| crystal | space group | theory | bare plasma frequency ωpl [eV] |
|---|---|---|---|
| Ge2NbSb2Sc | I-4m2 | ML-r2SCAN | 3.45 |
| Pt4W | I4/m | ML-r2SCAN | 3.91 |
| NbPt14V | Cmmm | ML-r2SCAN | 4.20 |
| LiNi4Si | Cmmm | ML-r2SCAN | 4.48 |
| Au3Mg4PdSr2 | P-4m2 | ML-r2SCAN+rVV10 | 4.73 |
| Cu6V5 | Cmmm | ML-r2SCAN | 2.98 |
| NbTe3As2 | Pnma | ML-r2SCAN | 1.95 |
| Br3CuSn3 | C2/m | ML-r2SCAN | 2.11 |
| Au13Mn2Nb2Pd4 | P4/mmm | ML-r2SCAN | 3.91 |
| Au2Pd4Si9Sn2Sr4 | R-3m | ML-r2SCAN | 3.98 |
| B7CoTi3 | Cmcm | ML-r2SCAN | 2.87 |
| Ba4GaGeSn2Sr | C2/c | ML-r2SCAN+rVV10 | 1.17 |